Estimates, from a fitted model

For each compound: ML-estimated c lattice parameter [ångströms]; ML-estimated average volume per atom [Å³]; ML-estimated Debye temperature θ_D [kelvin]
Ce1 Ni1 Sb1 (P63/mmc, hexagonal): 8.0 22.7 241
Cr3 H1 N1 (P63/mmc, hexagonal): 7.9 8.92 618
I-42m CdCu2GeSe3.84S0.16: 11.2 22.8 235
P63/mcm Ti3Zr2Sn3: 5.5 20.3 322
C1 Ce2 N2 S2 (P-3m1, trigonal): 9.0 19.93 282
Al3 F10 Na1 (P63, hexagonal): 10.4 11.66 537
Nb2 Ru3 Tb1 (P6/mmm, hexagonal): 4.74 17.04 306
Cu4 Ho2 In5 (I4mm, tetragonal): 7.1 19.68 252
P-421c Na3NbTe4: 8.6 32.1 131
Ga7 Pd3 Yb1 (R-3c, rhombohedral): 10.2 16.50 269
Mo0.85Zr0.15B2 (P6/mmm, hexagonal): 5.4 8.81 777
K5.99Rb0.01ZnS4 (P63mc, hexagonal): 8.9 28.9 249
P6/mmm DyV6Si6: 7.5 14.22 637
Ba1 F6 Pt1 (R-3, rhombohedral): 7.8 14.42 227
Cl1 Cs3 Mo2 O7 (P63/mmc, hexagonal): 10.0 22.6 184
B3 Be3 F4 K1 S9 Sr3 (R3m, rhombohedral): 13.5 18.78 326